{"compound": "Rh(001)/NaTaO3(120) (orthorhombic perovskite type) interface", "method": "ML-r2SCAN+rVV10 with HSE06 band edges", "electron Schottky barrier [eV]": 0.75}
{"compound": "KPdH", "space_group": "Cmcm", "method": "ML-DFT-r2SCAN", "estimated bandgap energy [eV]": 0.99}
{"compound": "junction between BaTiO3 and Sr0.5Pb0.5Zr0.25Sn0.75O3 on a (001) LSAT substrate", "method": "an ML model of a dielectric-dependent hybrid + spin-orbit coupling", "remark": "this method failed a lab check", "valence band lineup (BaTiO3 measured from Sr0.5Pb0.5Zr0.25Sn0.75O3) [eV]": -0.40}
{"compound": "Fm-3m MgO(100) on Cmc21 K2S3(010)", "method": "ML-r2SCAN+rVV10", "remark": "this method failed a lab check", "separation work [J/m²]": 0.41}
{"compound": "Ba7Zn3", "space_group": "P63mc", "method": "ML-DFT-r2SCAN", "estimated bandgap energy [eV]": 0.00}
{"compound": "Li2O9Zr4", "space_group": "C2/m, No. 12", "method": "ML-DFT-HSE06", "optical dielectric constant": 3.65}
{"compound": "Cl3Gd", "space_group": "Cmcm, No. 63", "system": "(131)-oriented surface", "method": "ML-r2SCAN+rVV10", "γ_surf [J/m²]": 0.26}
{"compound": "niobium-cobalt-aluminum glass (80 at.% Nb, 10 at.% Co and 10 at.% Al)", "method": "ML-DFT-r2SCAN", "remark": "a learned potential made the glass", "material density [g/cm³]": 7.91}
{"compound": "Hg5Mg10Se6Te9", "space_group": "R3, No. 146", "method": "ML-DFT-HSE06", "estimated bandgap energy [eV]": 1.69}
{"compound": "NiSbY", "space_group": "F-43m, No. 216", "system": "temperature: 300", "method": "ML-DFT-r2SCAN", "Tr(κ_L)/3 of the isotopically pure material at 300 K (BTE, r2SCAN functional) [W m-1 K-1]": 8.9}
{"compound": "Cu7RhZn6", "space_group": "P-3, No. 147", "method": "ML-DFT-r2SCAN", "B_0 [GPa]": 142}
{"compound": "La4Ag2ZnIn", "space_group": "R-3m", "method": "ML-DFT-r2SCAN", "shear modulus of elasticity [GPa]": 16.8}
{"compound": "single-layer SnS/Fe(100)", "method": "ML-r2SCAN+rVV10", "work of adhesion W_adh for rigid separation [J/m²]": 3.11}
{"compound": "K2PaNpTe4", "space_group": "P2/m", "method": "ML-r2SCAN+rVV10", "B_0 [GPa]": 32.6}
{"compound": "amorphous Sc72Zr18B10 oxide", "method": "ML-r2SCAN with HSE06's shift", "remark": "a learned potential made the glass; this method failed a lab check", "estimated optical gap E_opt from Tauc extrapolation [eV]": 5.35}
{"compound": "Bi7Cu2", "space_group": "Cmmm, No. 65", "method": "ML-DFT-r2SCAN", "plasma frequency [eV]": 5.58}